Values estimated by a neural network (not calculations):

Formula  Space group  Case  Functional  Remark  Result
non-crystalline Bi25.8Ta5.3W4.2O64.7  -  -  ML-r2SCAN with HSE06's shift  a learned potential made the glass; this method failed a lab check  predicted optical band gap Eg from the Tauc plot 3.48 eV
C9H7NOS2  P2_1/c, No. 14  -  ML-r2SCAN+rVV10  -  formation energy from the elements -0.03 eV/atom
Cu2WO5  C2/m, No. 12  O/Cu site exchange, charge: 0  ML-r2SCAN+U  -  site-exchange energy for two neighboring atoms 3.49 eV
Sr3Tm2Si5  Cmcm, No. 63  (111) facet  ML-r2SCAN  -  DFT-r2SCAN adsorption energy of atomic hydrogen -0.62 eV
Mn3Se  I-4  (110) surface  an ML model of the study of adsorption in HSE06+D4 (starting from r2SCAN's structures)  -  ΔE_ads of S (HSE06-D4) -1.55 eV
amorphous Si58Al32Co10 oxide  -  -  ML-r2SCAN+rVV10  a learned potential made the glass  density ρ 2.61 g/cm3
Hf6Ga2Th  P-62m, No. 189  -  ML-r2SCAN  -  formation energy from the elements -0.24 eV/atom
Na3Pa3GeS11  P2_1/c, No. 14  (001) facet, from the bulk band edges  ML-HSE06  -  VBM depth below vacuum 5.92 eV